At the ML-r²SCAN+rVV10 with HSE06 band edges level, a trigonal Ta$_2$C(01$\bar{1}$1)/trigonal SrMg$_2$N$_2$(10$\bar{1}$1) stack, coincidence cell 3 (remark: this method failed a lab check) shows an n-type SBH of 1.10 eV.

According to ML-r²SCAN+rVV10 with HSE06 band edges, a monoclinic Pt$_6$Si$_5$(001)/cubic NaCl(100) stack (remark: this method failed a lab check) has an n-type SBH of 2.84 eV.

According to ML-r²SCAN+rVV10 with HSE06 band edges, a rhombohedral MoB$_2$(10$\bar{1}$4)/TiO$_2$(112) (I4$_1$/amd) stack (remark: this method failed a lab check) has an n-type SBH of 0.27 eV.

According to ML-r²SCAN+rVV10 with HSE06 band edges, Pnma IrSi(011) on R3m InSe(0001) (remark: this method failed a lab check) has an n-type SBH of -0.07 eV.